Estimates, from a fitted model

compound | ML-estimated Debye temperature θ_D [K]
FeMoB is 611
ZrP0.014As1.386Se0.5 is 355
IrAu is 245
NiSb3 is 239
Cu4TlY is 284
Mg3Gd2Cd3Ag2Te10 is 171
Ta2H3.45Si0.55 is 367
Ce1.75Y0.25O3 is 371
Sm0.8Eu0.2 is 140
YbGeTe3 is 160
Mo0.3Re0.7 is 357
LuCrSi is 317
Zr5.97Ge0.03FeSe2 (P-62m) is 323
Zn5Al2Dy is 381
YOSb is 270
Zr9Y2C8 is 560
Ni2CsP2 is 246
Ru4Rh2O is 442
Zn0.2Pb0.8S is 190
SrZnAsF is 323
SnCd2 is 176
Ce2Ga9Fe5 is 329
PdMgTb is 211
N(CoSe)2 is 328